At the ML-r²SCAN+rVV10 with HSE06 band edges level, F-43m SiGe(110) on I4/mcm SrS2(112), fit 2 shows a valence band offset Ev(SiGe) − Ev(SrS2) of 1.00 eV.

At the ML-HSE06 level, WRe2Ge7 (space group P63/m) shows a predicted VBM–CBM gap of 0.25 eV.

According to ML-HSE06 with spin–orbit coupling, the junction between GaAs1−xSbx (x = 0.1875) and Al0.125Ga0.875As0.25P0.75, coherently strained to (001)-oriented GaAs (remark: this method failed a lab check) has a conduction band offset Ec(Al0.125Ga0.875As0.25P0.75) − Ec(GaAs0.8125Sb0.1875) of 0.13 eV.

According to ML-r²SCAN, a crystalline PtW gate electrode on a-ZrO2 (remark: a learned potential made the glass; this method failed a lab check) has a WF_eff of 4.39 eV.